## K3H(CO3) (#2)
ML-HSE06, on the structure from r2SCAN+U results
ε_∞: 2.27

## Ga3CuZr2 (#156), (01-12) surface plane
ML-r2SCAN results
E_surf: 1.66 J/m^2

## PdIn4Sb (#124)
ML-r2SCAN results
plasma energy: 5.74 eV

## Mn2Zn2Ni2SnGe (R-3m), (01-18) surface
ML-RPBE results
ΔE_C (RPBE): 2.51 eV

## Zn2Ni6Ge9Au (#166), neutral Ge vacancy defect (VGe), Ge-rich limit
ML-r2SCAN results
defect formation enthalpy ΔH_f: 0.81 eV

## Al0.8125Ga0.1875P/In0.5Ga0.5As0.1875P0.8125 on Al0.3125Ga0.6875As(001)
ML-HSE06 with spin–orbit coupling results
remark: this method failed a lab check
CBO (In0.5Ga0.5As0.1875P0.8125 − Al0.8125Ga0.1875P): 0.28 eV

## CdCO3 (#62)
ML-HSE06 results
ε_∞: 2.97

## amorphous HfSiO4 covered by MgSc
ML-r2SCAN results
remark: a learned potential made the glass
unrelaxed work of adhesion: 2.05 J/m^2

## Pt5Pd5Ba2 (#47)
ML-r2SCAN results
E_form: -0.51 eV per atom

## Na2Lu4C8TaN17 (#1)
ML-r2SCAN results
modulus of rigidity: 23.2 GPa

## Ba2PO4Br (#57)
ML-r2SCAN results
clamped-ion permittivity ε_∞ computed with the r2SCAN functional: 3.04

## I4/mmm NbPd3(112) on I-42d MgGeP2(110)
ML-r2SCAN+rVV10 results
remark: this method failed a lab check
ideal work of separation (W_sep): 2.59 J/m^2

## Ni3Sn4(001) [C2/m]/YN(100) [Fm-3m]
ML-r2SCAN+rVV10 with HSE06 band edges results
remark: this method failed a lab check
n-type SBH: -0.15 eV

## MgCuCsS2 (#119), Mg vacancy defect (VMg), defect formation energy minimized over growth conditions
ML-r2SCAN with HSE06 band edges results
remark: further charges may be stable
defect formation energy at mid-gap: 0.19 eV

## RaMgTaN3 (Cmcm)
ML-r2SCAN results
electron band mass: 0.47 m0

## Nb2Mg2C (#164)
ML-r2SCAN results
estimated bandgap: 0.00 eV

## AuSb2S2 (#166)
ML-r2SCAN+rVV10 results
estimated bandgap: 0.00 eV

## Ga2Zn8Au (#12)
ML-r2SCAN results
modulus of rigidity: 21.4 GPa

## GaPd3Sr2 (#194), Ga and Sr on each other's sites, charge: 0
ML-r2SCAN results
formation energy of a pair of neighbouring anti-site defects: 1.99 eV

## MgCu2/Cd2SeTe(001) Schottky contact
ML-r2SCAN results
interfacial energy: 0.06 J/m^2

## Al6Ga5 (#187), (0001) surface plane
ML-r2SCAN results
vacuum work function: 4.17 eV

## Co5SiP2 (#119)
ML-r2SCAN results
modulus of rigidity: 99 GPa

## Pt5Ga3/SiGe(110) Schottky contact
ML-r2SCAN with HSE06 band edges results
remark: this method failed a lab check
n-type SBH: 0.83 eV

## KSbO3/LaAl0.5In0.5O3 heterojunction on a (001) SrTiO3 substrate
an ML model of a dielectric-dependent hybrid with spin–orbit coupling results
remark: this method failed a lab check
VBO (KSbO3 − LaAl0.5In0.5O3): -0.36 eV

## AuCa3 (#123)
ML-r2SCAN+rVV10 results
bulk modulus K: 28.3 GPa

## YZn on AlGaSb2(001)
ML-r2SCAN with HSE06 band edges results
remark: this method failed a lab check
n-type SBH: 0.21 eV

## Ni4Zn2N (Cmmm)
ML-r2SCAN results
E_form: -0.13 eV per atom

## GaAl2N3 (Cmc21), C on N's site
an ML model of the study of a defect (r2SCAN+rVV10, against HSE06's band edges) results
remark: further charges may be stable
ΔH_f of the defect at E_F = E_VBM + E_g/2 in its most favorable growth limit: 2.52 eV

## MnZrLi3N3 (#148), (10-11) surface plane, from the bulk band edges
ML-r2SCAN results
IP: 2.76 eV

## Nb(110)/Na2O(111) interface
ML-r2SCAN+rVV10 results
remark: this method failed a lab check
separation work: 0.53 J/m^2

## NaCaInB26C6N20 (P3), (0001) surface
ML-r2SCAN results
E_surf: 0.09 J/m^2

## Hf2Pr2S7 (#3), (1 0 -1) surface plane
ML-r2SCAN results
remark: 4f levels left out
IP: 5.82 eV